Provenance: each value below was estimated by a machine-learned model emulating the named method, and none was calculated or measured. Some random noise has been added.

The ML-estimated r2SCAN functional places the work of separation for Sb(0001) deposited over an amount of N equivalent to 1.29 ML on AlN(11-20) (wurtzite structure) (remark: not checked against measurements) at about 0.04 J/m2.
With exchange and correlation described by ML-estimated HSE06, the incremental interstitial binding energy for a vacant site bordered by four Se in substitutional positions in silicon after capturing the Ru_i defect (remark: all defects neutral) is 0.81 eV.
Here the defect-defect binding energy for one Y atom in place of a host Si atom and an extra vanadium atom between lattice sites on neighbouring sites in Si3N4 (remark: all defects neutral) is given by ML-estimated HSE06 as about 6.6 eV.
Here the segregation energy per atom (most stable interface position minus a position inside the semiconductor) for one Zn atom in place of a host Si atom placed at the HfMo2-on-Si(110) interface (remark: an idealized interface) is given by ML-estimated r2SCAN as -2.1 eV.
For a system consisting of the Mn interstitial paired with a single C interstitial at nearest-neighbour distance in rock-salt MgO (remark: all defects neutral), the ML-estimated HSE06 pairwise binding energy is 6.56 eV.
